# Values estimated by a neural network (not calculations)

BaMnSnAsP [Pm, no. 6] by ML-HSE06 hybrid DFT => estimated band gap 0.00 eV
Ge2AlTaO6 [P4mm] by ML-HSE06 hybrid DFT => estimated band gap 2.80 eV
NaCoCrF6 [Cmc21] by ML-HSE06 hybrid DFT => estimated band gap 4.52 eV
RbSeO2F [P21/m] by ML-HSE06 hybrid DFT => estimated band gap 4.80 eV
BiMg2SbO6 [R3] by ML-HSE06 hybrid DFT => estimated band gap 3.89 eV
VCrSi6Ge6O32 [P1, no. 1] by ML-HSE06 hybrid DFT => estimated band gap 2.81 eV
Rb3Y2Cl6Br3 [P-3m1, no. 164] by ML-HSE06 hybrid DFT => estimated band gap 5.58 eV
Sr3MgH8 [P63mc] by ML-HSE06 hybrid DFT => estimated band gap 3.98 eV
Tl2W3MoO12 [C2/m, no. 12] by ML-GW (G0W0@r2SCAN) => estimated band gap 0.76 eV
Al4Te3S3 [P2/c] by ML-HSE06 hybrid DFT => estimated band gap 2.72 eV
La4Y2TaSb3Te6 [P4/mmm, no. 123] by ML-HSE06 hybrid DFT => estimated band gap 0.00 eV
PdCu5Zn6 [P-3m1, no. 164] by ML-HSE06 hybrid DFT => estimated band gap 0.00 eV
ScNbCo2Zn2 [I-42d, no. 122] by ML-HSE06 hybrid DFT => estimated band gap 0.04 eV
CuNi2NbSe4 [P-42m] by ML-DD-r2SCANH with spin-orbit coupling => estimated band gap 1.46 eV
YAcWO6 [P312, no. 149] by ML-HSE06 hybrid DFT => estimated band gap 4.69 eV
Y2PtS5 [Pbam, no. 55] by ML-GW (G0W0@r2SCAN) => estimated band gap 1.00 eV
Mn6Cu2P2C12N11 [C2/c, no. 15] by ML-DD-r2SCANH with spin-orbit coupling => estimated band gap 3.48 eV
Co2FePbO6 [R3, no. 146] by ML-HSE06 hybrid DFT => estimated band gap 1.54 eV
RbSbH2Cl8 [P-1, no. 2] by ML-HSE06 hybrid DFT => estimated band gap 3.30 eV
Sr6Cu3MoW2O18 [Pmmm, no. 47] by ML-HSE06 hybrid DFT => estimated band gap 2.77 eV
YIn5(BO3)6 [P-3] by ML-HSE06 hybrid DFT => estimated band gap 4.89 eV
Ba4In6O13 [Iba2, no. 45] by ML-HSE06 hybrid DFT => estimated band gap 1.62 eV
Zn2AlCN [P63cm] by ML-HSE06 hybrid DFT => estimated band gap 1.42 eV
SrAlGaSi2O8 [Pnc2, no. 30] by ML-HSE06 hybrid DFT => estimated band gap 6.22 eV